Surrogate-model predictions

Q: What does ML-HSE06 give for the first-neighbour pair formed by Sn on the Zn sublattice and interstitial Li in InGaZnO4 (P2/m) (an ordered alloy) (remark: shallow levels aren't counted)?
A: The +3/+1 level below the conduction band minimum is 0.29 eV.

Q: What does ML-predicted HSE06 give for the first-neighbour pair formed by Mo on the S sublattice and substitutional Re on the Mo site in molybdenite (MoS2) (P63/mmc) (remark: shallow levels aren't counted)?
A: The +1/0 transition level relative to the CBM (downward) is 0.53 eV.

Q: What does estimated HSE06 give for the nearest-neighbour pair of the S_O substitutional defect and the Ag_Ge substitutional defect in alpha-quartz GeO2 (P3121) (remark: shallow levels aren't counted)?
A: The ε(-2/-3) measured down from the conduction band edge is 1.17 eV.

Task: estimate the estimated HSE06 result for a nearest-neighbor pair of a calcium atom at an interstitial site and substitutional arsenic on the calcium sublattice in fluorite CaF2 (remark: shallow levels aren't counted).
Answer: E_C − ε(0/-1) 2.35 eV

Q: What does ML-estimated HSE06 give for interstitial H in the first coordination shell of W substituting for Al in wurtzite AlN (remark: shallow levels aren't counted)?
A: The energy of the 0/-1 transition below the conduction band bottom is 1.04 eV.

Task: estimate the ML-HSE06 result for Fe on Hf's site next to interstitial O in monoclinic HfO2 (P21/c) (remark: shallow levels aren't counted).
Answer: transition level below conduction band (-1/-3) 2.97 eV

Q: What does ML-HSE06 give for Y on Sn's site next to interstitial Cu in rutile SnO2 (remark: shallow levels aren't counted)?
A: The distance of the +2/+1 level below the conduction band is 2.27 eV.

Task: estimate the surrogate HSE06 result for N at a site normally held by O and a single Cu atom replacing Al on neighbouring sites in theta-Al2O3 (remark: shallow levels aren't counted).
Answer: 0/-1 transition level relative to the CBM (downward) 4.39 eV